ML-hybrid DFT (HSE06) gives Pa2Cr2Pd6Se8S3 in P-43m, no. 215 a predicted bandgap of 0.1 eV.
ML-hybrid DFT (HSE06) gives In18Fe2B3C22O8F9 in P-1 a predicted bandgap of 0.8 eV.
ML-hybrid DFT (HSE06) predicts that GaTeS3 in P2_1/c, no. 14 has a predicted bandgap of 0.7 eV.
ML-hybrid DFT (HSE06) gives TlCuAsS3 in P-1, no. 2 a predicted bandgap of 1.8 eV.
ML-hybrid DFT (HSE06) predicts that Zn7Cu5Ni7Te18 in Pm, no. 6 has a predicted bandgap of 0.0 eV.
ML-hybrid DFT (HSE06) gives Sr6Y2Po3O6 in Fmmm, no. 69 a predicted bandgap of 2.2 eV.
ML-hybrid DFT (HSE06) predicts that K3SnTl3O8 in C2/m, no. 12 has a predicted bandgap of 2.4 eV.
ML-hybrid DFT (HSE06) predicts that Al2RuVO6 in P2_1, no. 4 has a predicted bandgap of 1.6 eV.
ML-hybrid DFT (HSE06) predicts that MoGeSe in P213 has a predicted bandgap of 0.5 eV.
ML-hybrid DFT (HSE06) predicts that Ge10H10BrNO3S in P-1, no. 2 has a predicted bandgap of 2.8 eV.
ML-hybrid DFT (HSE06) gives YPdSnSe3 in Pnma, no. 62 a predicted bandgap of 0.0 eV.
ML-hybrid DFT (HSE06) gives Sr3CaTeSe3 in Pmn2_1, no. 31 a predicted bandgap of 2.7 eV.
ML-G0W0 with spin-orbit coupling gives Li2CdSiO4 in I-42m, no. 121 a predicted bandgap of 5.4 eV.
ML-hybrid DFT (HSE06) predicts that Hg4OS3 in R3m has a predicted bandgap of 0.1 eV.
ML-hybrid DFT (HSE06) predicts that C7H6FAsO in P-1, no. 2 has a predicted bandgap of 4.2 eV.
ML-evGW0 gives Mg2As2O7 in P21/c a predicted bandgap of 7.2 eV.
ML-hybrid DFT (HSE06) gives Cs2CdBr4 in P21/c a predicted bandgap of 4.5 eV.
ML-hybrid DFT (HSE06) predicts that Ca2InBiTe5 in R3, no. 146 has a predicted bandgap of 1.5 eV.
ML-hybrid DFT (HSE06) gives CsGaGeO4 in P63 a predicted bandgap of 5.3 eV.
ML-hybrid DFT (HSE06) predicts that BaNiBr4 in Fddd, no. 70 has a predicted bandgap of 3.5 eV.
ML-hybrid DFT (HSE06) predicts that Rb7InAg15Sb7Cl46 in P-42m has a predicted bandgap of 2.6 eV.
ML-G0W0 with spin-orbit coupling predicts that Sr16PdSn15O48 in I4/m, no. 87 has a predicted bandgap of 3.4 eV.
ML-hybrid DFT (HSE06) predicts that Ac3AlTe6 in Cmc21 has a predicted bandgap of 2.0 eV.
ML-hybrid DFT (HSE06) predicts that Yb2TiPtO6 in P-1, no. 2 has a predicted bandgap of 1.3 eV.
ML-hybrid DFT (HSE06) gives La2BiRhS6 in P-1 a predicted bandgap of 1.4 eV.
ML-hybrid DFT (HSE06) gives BiCrIrO6 in Cmcm, no. 63 a predicted bandgap of 0.0 eV.
ML-hybrid DFT (HSE06) gives Mn3BrS2 in I4/mmm a predicted bandgap of 2.7 eV.
ML-hybrid DFT (HSE06) predicts that Pb7EuTh8Cl48 in P-3, no. 147 has a predicted bandgap of 3.0 eV.
an ML model of an optimally tuned hybrid with spin-orbit coupling predicts that Bi2Ge2O7 in Fd-3m, no. 227 has a predicted bandgap of 3.8 eV.
ML-hybrid DFT (HSE06) gives K2GaB5O10·4H2O in C222_1, no. 20 a predicted bandgap of 6.8 eV.
ML-hybrid DFT (HSE06) predicts that BeZnSi2O6 in P2_12_12_1, no. 19 has a predicted bandgap of 6.3 eV.
ML-hybrid DFT (HSE06) gives Na2La8TiFe3S17O2 in C2 a predicted bandgap of 1.7 eV.